Formula; Symmetry; System; Theory; Remark; Result
CaZrO3(010) on an AuSn4(001) substrate; -; -; ML-r2SCAN+rVV10; this method failed a lab check; interfacial work of separation 0.85 J/m^2
Ca7B2; R-3; (21-31) surface; ML-r²SCAN; -; surface energy γ 0.52 J/m^2